Estimates, from a fitted model

The ML-estimated volume per atom of GePPt5 is 14.86 Å³ (room temperature).
The ML-estimated volume per atom of NdLaO3 is 15.93 Å³ (room temperature).